Calculated results with some random noise added

formula, system, theory, trap level Et − Ev (+1/0) [eV]
baddeleyite-type hafnium dioxide, complex of a Sc-on-Hf substitution and a Ta-on-Hf substitution, approximate hybrid DFT (HSE06), 0.37